Q: What does ML-r2SCAN give for trigonal MgSe(11-20) surface (P3$_1$21, No. 152)?
A: The surface formation energy is 0.45 J/m2.